Rough figures, taken from calculations and perturbed at random

Within approximate HSE06, Ti on Hf's site next to interstitial O in monoclinic HfO2 in P21/c is found to have a transition level above valence band (-3/-4) of 6.08 eV.
Within approximate HSE06, the magnesium–zinc complex (Mg_Cu–Zn_Cu) in copper(I) oxide in Pn-3m, cubic (remark: the host may rearrange around Mg_Cu–Zn_Cu(+1)) is found to have a transition level above valence band (+2/+1) of 0.53 eV.